Machine-learning estimates, not calculations

Mg (10-11) with a LuMg (110) overlayer by ML-predicted r²SCAN+rVV10 → work of separation 1.9 J/m²
Pnma BaBr2(001) on R-3m Al4C3(0001) by ML-predicted r²SCAN+rVV10 → work of separation 0.4 J/m²
P212121 BaSiO3(001) on Fdd2 Ag2O3(010) by ML-predicted r²SCAN+rVV10 → work of separation 1.3 J/m²
CoGa (111) with an YSi (111) overlayer by ML-predicted r²SCAN+rVV10 → work of separation 3.5 J/m²
LaNi2 (110) with a CrO2 (100) overlayer by ML-predicted r²SCAN+rVV10 → work of separation 3.8 J/m²
Ta2GaC (0001) with a ThP (100) overlayer by ML-predicted r²SCAN+rVV10 → work of separation 3 J/m²
BiCuS2 (001) with a Bi2O2Se (101) overlayer by ML-predicted r²SCAN+rVV10 → work of separation 0.5 J/m²
VNi3 (112) with a Ta2C (10-10) overlayer by ML-predicted r²SCAN+rVV10 → work of separation 5.5 J/m²
Mo(110) on BeAl2O4(101) (olivine structure) by ML-predicted r²SCAN+rVV10 (remark: this method failed a lab check: a work of adhesion's change between two substrates) → work of separation 2 J/m²
RuGe (100) with a Pt (111) overlayer by ML-predicted r²SCAN+rVV10 (remark: this method failed a lab check: work of separation) → work of separation 3.5 J/m²
InGaP2 (112) [zincblende (110)] with a Pt (110) overlayer by ML-predicted r²SCAN+rVV10 (remark: this method failed a lab check: work of separation) → work of separation 3.6 J/m²
V (110) on top of TaB (101) by ML-predicted r²SCAN+rVV10 (remark: this method has passed no lab check, and failed one on pairs that react) → work of separation 4.7 J/m²
Al (111) with a Co2MnSi (111) overlayer by ML-predicted r²SCAN+rVV10 → work of separation 4 J/m²
As2S3 (010) with a Sb2Te (0001) overlayer by ML-predicted r²SCAN+rVV10 (remark: this method failed a lab check: work of separation) → work of separation 0.3 J/m²
SrO (100) with a monoclinic BiVO4 (110) overlayer by ML-predicted r²SCAN+rVV10 → work of separation 0.6 J/m²
ScSb (100) with a LaMg3 (100) overlayer by ML-predicted r²SCAN+rVV10 → work of separation 1.3 J/m²